Wherever a method is named below, the value is a machine-learned estimate of what it would give, not a calculation or measurement. Some random noise has been added.

Our ML-r2SCAN estimate of the film-substrate work of separation (including relaxation, with the impurity remaining on the surface where it is more stable) for the Cr(110)/TiSi-ended Ti5Si3(10-11) (Mn5Si3 structure) interface after the addition of 1/2 ML of N (remark: not checked against measurements) is 3.6 J/m2.
In the case of ZrSiO4 containing a single Al interstitial and the H_i defect as nearest neighbours, the neutral binding energy (referenced to the two isolated neutral defects, positive if pairing is favoured) from ML-HSE06 is about 0.69 eV.
Next is As substituting for Si at an interface site in the HfSi/SiGe(110) stack (remark: an idealized interface), where ML-r2SCAN puts the minimum segregation energy (interface minus semiconductor interior, at the most favourable site) at -1.52 eV.
If ML-HSE06 is used for substitutional C on the Si site adjacent to Ni at an interstitial site in SiGe, the resulting neutral-pair binding energy is 0.6 eV.
Using ML-r2SCAN, we find that the dopant segregation energy (positive if the dopant prefers the semiconductor interior to every interface site) for Al on a host lattice site located at the Si(001)/amorphous Hf2La2O7 boundary (remark: an idealized interface; a learned potential made the glass) is -1.12 eV.
We consider a single N atom replacing O and substitutional Te on the O site in adjacent positions in the Al2O3 (R-3c) lattice, for which the ML-HSE06 complex binding energy (sum of the two neutral formation energies minus that of the neutral pair) is 0.9 eV.
